Surrogate-model predictions:

Calculations on Zr25.3Hf7.7Si5.4O31.4N30.2 glass with ML-r²SCAN (remark: a learned potential made the glass) yield a static dielectric constant of 25.4.
With an ML model of a dielectric-dependent hybrid with spin–orbit coupling, we obtain for the interface of K0.5Ag0.5NbO3 with SrTiO3 (substrate: SrHfO3(001)) (remark: this method failed a lab check) an electron barrier from the first layer into the second of 0.49 eV.
Calculations on BaTi4(AsO4)6 [Cmcm, no. 63] (evaluated at temperature T = 300 K) with ML-r²SCAN yield an isotopically pure lattice thermal conductivity of 1.79 W/(m K).
With ML-r²SCAN, we obtain for Sn8Pt3Rh4Au [P4/mmm, no. 123] a bulk modulus of 140 GPa.